Formula & Symmetry & Functional & Result \\
\hline
C3H4O2CuN2S & P2_1/c, #14 & ML-r2SCAN+rVV10 & elastic stiffness C44 12.8 GPa \\
Rh2Mg & Immm, #71 & ML-DFT-r2SCAN & maximum ρλ over the transport axes 21.4 ×10⁻¹⁶ Ω m² \\